K₅AmO₆ (potassium americium oxide) [C2/m, No. 12] / ML-r2SCAN shifted to the HSE06 gap / α at 589 nm (direct transitions only): 0.0 per μm
Cs₂Cd₂Te₂S [C2/m, No. 12] / ML-r2SCAN+rVV10 shifted to the HSE06 gap / α at 589 nm (direct transitions only): 0.0 per μm
LiB₃F₈ [Pmmn, No. 59] / ML-r2SCAN+rVV10 shifted to the HSE06 gap / α at 589 nm (direct transitions only): 0.0 per μm
Lu2Mg3Sc4O12 [P21/c] / ML-r2SCAN shifted to the HSE06 gap / α at 589 nm (direct transitions only): 0.0 per μm
PtS4F [P-1] / ML-r2SCAN+rVV10 shifted to the HSE06 gap / α at 589 nm (direct transitions only): 0.0 per μm
Bi₄PbI₂Cl₂O₅ [F222, No. 22] / ML-r2SCAN shifted to the HSE06 gap + spin-orbit coupling / α at 589 nm (direct transitions only): 0.1 per μm
CsSbOS [P-1, No. 2] / ML-r2SCAN+rVV10 shifted to the HSE06 gap / α at 589 nm (direct transitions only): 0.0 per μm
C₁₂H₂₅FO₅ [P1, No. 1] / ML-r2SCAN+rVV10 shifted to the HSE06 gap / α at 589 nm (direct transitions only): 0.0 per μm
C₈H₁₂Br₄CuN₆ [P2₁/c, No. 14] / ML-r2SCAN+rVV10 shifted to the HSE06 gap / α at 589 nm (direct transitions only): 0.0 per μm
K₂TlInBr₄ (potassium thallium indium bromide) [P2₁/c, No. 14] / ML-r2SCAN shifted to the HSE06 gap + spin-orbit coupling / α at 589 nm (direct transitions only): 0.0 per μm
GaCrO₃ (gallium chromium oxide) [R-3, No. 148] / ML-r2SCAN shifted to the HSE06 gap / α at 589 nm (direct transitions only): 0.0 per μm
LiZrO(PO₄) [Pnma, No. 62] / ML-r2SCAN shifted to the HSE06 gap / α at 589 nm (direct transitions only): 0.0 per μm
HfZr₂Cl₆ (hafnium zirconium chloride) [Cm, No. 8] / ML-r2SCAN+rVV10 shifted to the HSE06 gap / α at 589 nm (direct transitions only): 11.7 per μm
Rb₄EuSi₂Se₆ [C2, No. 5] / ML-r2SCAN+rVV10 shifted to the HSE06 gap / α at 589 nm (direct transitions only): 0.0 per μm
PbMg₃Cl₈ (lead magnesium chloride) [R-3m, No. 166] / ML-r2SCAN+U+rVV10 shifted to the HSE06 gap / α at 589 nm (direct transitions only): 0.0 per μm
RbNi(FeTeO3)2Br [P-1] / ML-r2SCAN shifted to the HSE06 gap / α at 589 nm (direct transitions only): 0.0 per μm
CsTlCuCl₄ (cesium thallium copper chloride) [P2₁/m, No. 11] / ML-r2SCAN+rVV10 shifted to the HSE06 gap / α at 589 nm (direct transitions only): 4.7 per μm
β-TeO₃ / ML-r2SCAN shifted to the HSE06 gap / α at 589 nm (direct transitions only): 0.0 per μm
CaSr₃Ti₄O₁₂ (calcium strontium titanium oxide) [P4/mmm, No. 123] / ML-r2SCAN shifted to the HSE06 gap / α at 589 nm (direct transitions only): 0.0 per μm
C₆H₄CaN₂O₅ [P2₁/c, No. 14] / ML-r2SCAN+rVV10 shifted to the HSE06 gap / α at 589 nm (direct transitions only): 0.0 per μm
Li₃Y₂BiSe₆ (lithium yttrium bismuth selenide) [C2/m, No. 12] / ML-r2SCAN+rVV10 shifted to the HSE06 gap / α at 589 nm (direct transitions only): 0.0 per μm
C₁₂H₁₃NO₃RuSi [P-1, No. 2] / ML-r2SCAN+rVV10 shifted to the HSE06 gap / α at 589 nm (direct transitions only): 0.0 per μm
TiAs₄O₁₂ [C2/c, No. 15] / ML-r2SCAN shifted to the HSE06 gap / α at 589 nm (direct transitions only): 0.0 per μm
TlLi2O(OH) [I4mm] / ML-r2SCAN shifted to the HSE06 gap / α at 589 nm (direct transitions only): 0.0 per μm